Machine-learning estimates, not calculations

compound; theory; remark; work of separation (WoS) [J/m²]
P42/mnm Bi2MgO6(100) on F-43m ZnSe(110); surrogate r2SCAN+rVV10; -; 1.32
cubic Ir2P(110)/orthorhombic ZrPtGe(100) junction; surrogate r2SCAN+rVV10; -; 4.34
tetragonal ZnIn2Se4(100)/cubic SrTiO3(100) junction; surrogate r2SCAN+rVV10; -; 0.3
Pm-3m Cu3Au(110) on Im-3m Mo(110); surrogate r2SCAN+rVV10; -; 3.66
Pnma SnSe(100) on P-3m1 CaCd2As2(10-11); surrogate r2SCAN+rVV10; -; 0.49
rhombohedral KYS2(0001)/cubic InP(111)A junction; surrogate r2SCAN+rVV10; -; 0.4
Fd-3m LaRu2(111) on Im-3m Cr(100); surrogate r2SCAN+rVV10; -; 2.69
hexagonal LaCu2(10-11)/tetragonal BAsO4(100) junction; surrogate r2SCAN+rVV10; this method failed a lab check: work of separation; 1.94